Values estimated by a neural network for real and hypothetical materials (not first-principles results).

With ML-HSE06 + SOC, we obtain for a GaN/Al0.8125Ga0.1875As heterostructure, strained to GaAs (001) (remark: this method failed a lab check) a barrier height for holes going from the first layer to the second layer of -0.50 eV. With ML-r²SCAN, we obtain for a-Co-Al-Ni (20 at.% Al and 9 at.% Ni, balance Co) (remark: a learned potential made the glass; the modulus is about 15% above a fully relaxed glass's) a Young's modulus of 152 GPa. With an ML model of a learned potential, we obtain for non-crystalline Si32.7Y2.8O54.2N10.3 a ρ of 2.59 g cm⁻³. Calculations on BaSrZn8O10 (No. 64) with ML-GW (G0W0@r2SCAN) yield an estimated band gap of 3.31 eV. Calculations on a P vacancy in Sr3P2 (tristrontium diphosphide) (No. 62) (at the chemical potential limit most favorable to the defect) with ML-r2SCAN with HSE06 band edges (remark: further charges may be stable) yield a defect formation energy with EF halfway between the VBM and CBM of 0.25 eV. With ML-r2SCAN+rVV10 with HSE06 band edges, we obtain for RuAl(110) on NaTaO3(001) (orthorhombic perovskite structure) an n-type SBH of 0.34 eV. With ML-r²SCAN, we obtain for PtSn3O5 (111) (No. 15) an E_vac − EF of 4.57 eV. Calculations on NbCuIr (No. 111) with ML-r²SCAN yield a ΔEf of -0.32 eV/atom. With ML-r²SCAN, we obtain for Tc dissolved in Mo at 550 K a grain-boundary segregation free energy ΔG_seg of -0.39 eV. With ML-PBEsol, we obtain for CoGe4C4O (P3m1) an incompressibility of 170 GPa. With ML-r2SCAN+rVV10, we obtain for non-crystalline Y21.8Al19.4O52.9N5.9 (remark: a learned potential made the glass) a ρ of 4.30 g cm⁻³. With ML-RPBE, we obtain for Pd5InGe (001) (No. 123) a DFT-RPBE adsorption energy E_ads of H of -0.25 eV. With ML-r²SCAN, we obtain for a dilute Cu solute in V (Im-3m) a solution energy referenced to the solute's elemental chemical potential of 0.25 eV. With ML-r²SCAN, we obtain for Rb8AuIn11 (No. 176) (remark: without LO-TO splitting) a highest Γ-point phonon frequency of 173 cm⁻¹. Calculations on the O self-interstitial in Al3Zn7In2Ga5O22 (No. 163) with ML-HSE06 (remark: further charges may be stable) yield an E(+1/0) - E_VBM of 0.89 eV. Calculations on TaNb6Rh2 (51-1) (No. 12) with ML-r²SCAN yield a surface energy of 2.46 J m⁻². With ML-r2SCAN+rVV10, we obtain for RuAl (110) deposited on Si2N2O (110) (sinoite type) (remark: this method failed a lab check) a work of separation (WoS) of 2.11 J m⁻². With ML-r²SCAN, we obtain for ZnHfN2 (10-12) (No. 156) a surface energy of 1.64 J m⁻². With ML-r2SCAN+rVV10, we obtain for Ba6N3I2Cl (P-4) a ΔEf of -1.41 eV/atom. Calculations on non-crystalline Te-Ge-Sb (17 at.% Ge and 15 at.% Sb, balance Te) with ML-r2SCAN+rVV10 (remark: a learned potential made the glass) yield a Young's modulus of 21.3 GPa. Calculations on MoSe2 monolayer in contact with Hf (0001) with ML-r2SCAN+rVV10 with HSE06 band edges (remark: this method failed a lab check) yield an n-type SBH of 0.76 eV. With ML-r²SCAN, we obtain for RaPd2P4 (No. 139) a ΔEf of -0.71 eV/atom. With ML-HSE06, on the structure from r2SCAN0, we obtain for BaCaO2 (P3121) a high-frequency dielectric constant (HSE06) of 3.28. With ML-r²SCAN, we obtain for a neutral N vacancy in MgTi4N6 (No. 63) (N-rich limit) an energy of formation of 1.24 eV.